Learned estimates of DFT results for known or invented materials (not first-principles results):

We ran ML-r²SCAN+rVV10 on C10H8InN14 (C2/c) and found that its bulk modulus is 14 GPa.